Q: What does ML-r²SCAN give for Al4AuPd (P2_1/c, #14)?
A: The absorptive part ε2 of the interband dielectric function averaged from 800 to 2500 nm is 33.2.